Estimated by a model fitted to DFT

| Formula | Theory | Remark | Ideal work of separation [J m-2] |
|---|---|---|---|
| Ru2Si(001) deposited on In(001) | ML-estimated r²SCAN+rVV10 | - | 2.42 |
| Cu3Au(110) deposited on NaInS2(10-14) | ML-estimated r²SCAN+rVV10 | this method failed a lab check: work of separation | 1.32 |
| Si3Ge(112) [diamond structure (110)] deposited on Ga2AsP(100) [zincblende (110)] | ML-estimated r²SCAN+rVV10 | - | 2.59 |
| I4/mcm Zr2Ni(211) on Cmcm Pd3Te2(010) | ML-estimated r²SCAN+rVV10 | - | 3.33 |
| Pd7Se2(001) deposited on YbIn(100) | ML-estimated r²SCAN+rVV10 | - | 3.28 |
| Pnma Pt3Ge2(100) on F-43m GaP(111)B | ML-estimated r²SCAN+rVV10 | this method failed a lab check: work of separation | 2.26 |
| Pb2OClF(010) deposited on RuSe2(100) | ML-estimated r²SCAN+rVV10 | - | 0.74 |
| Cu3Au(110) deposited on ErMg(110) | ML-estimated r²SCAN+rVV10 | - | 3.27 |
| NbAu2(11-20) deposited on TaC(100) | ML-estimated r²SCAN+rVV10 | - | 2.66 |
| CaAl4O7(100) deposited on Rb2PtC2(11-20) | ML-estimated r²SCAN+rVV10 | - | 1.17 |
| YH2(111) deposited on YNi2(111) | ML-estimated r²SCAN+rVV10 | - | 1.97 |
| Zr5Al3C(0001) deposited on RbLuSe2(0001) | ML-estimated r²SCAN+rVV10 | this method failed a lab check: work of separation | 0.64 |
| Li(110) deposited on TiTc(111) | ML-estimated r²SCAN+rVV10 | - | 2.22 |
| CoPt(001) deposited on AlP(100) | ML-estimated r²SCAN+rVV10 | this method failed a lab check: work of separation | 3.65 |
| NiAl(110) deposited on CoGe(110) | ML-estimated r²SCAN+rVV10 | - | 3.27 |
| Ca3PN(100) deposited on Ca4Bi2O(001) | ML-estimated r²SCAN+rVV10 | - | 0.99 |
| P42/mnm ZnF2(100) on Pm-3m TlBr(110) | ML-estimated r²SCAN+rVV10 | - | 0.43 |
| TaC(100) deposited on Li(100) | ML-estimated r²SCAN+rVV10 | - | 1.62 |
| ZrH2(101) deposited on RbTmO2(0001) | ML-estimated r²SCAN+rVV10 | this method failed a lab check: work of separation | 0.26 |
| Pnma NiGe(001) on Pnnm CaBr2(010) | ML-estimated r²SCAN+rVV10 | this method failed a lab check: work of separation | 0.33 |
| Ir(100) deposited on CuAl2(101) | ML-estimated r²SCAN+rVV10 | - | 5.31 |
| ThTe(110) deposited on HfB12(110) | ML-estimated r²SCAN+rVV10 | - | 3.87 |
| YNiBi(100) deposited on KO(010) | ML-estimated r²SCAN+rVV10 | - | 1.88 |
| Cu(110) deposited on LiGa(111) | ML-estimated r²SCAN+rVV10 | - | 1.94 |
| HoTl(100) deposited on Rb3AuO(100) | ML-estimated r²SCAN+rVV10 | this method failed a lab check: work of separation | 1.53 |
| I4/mmm SnF4(001) on F-43m BAs(110) | ML-estimated r²SCAN+rVV10 | - | 0.35 |
| Pm-3m CuAu3(111) on Pm-3m ThRh3(100) | ML-estimated r²SCAN+rVV10 | - | 3.07 |
| Fm-3m Pb(110) on F-43m BeS(110) | ML-estimated r²SCAN+rVV10 | this method failed a lab check: work of separation | 0.41 |
| RuB2(100) deposited on Pt(111) | ML-estimated r²SCAN+rVV10 | - | 4.27 |
| Co(0001)–rock salt-structured ScN(001) interface | ML-estimated r²SCAN+rVV10 | this method failed its lab check | 1.94 |
| BaAg2(112) deposited on TaRu(110) | ML-estimated r²SCAN+rVV10 | - | 2.32 |
| Nb5Se4(110) deposited on V2GaC(0001) | ML-estimated r²SCAN+rVV10 | - | 2.77 |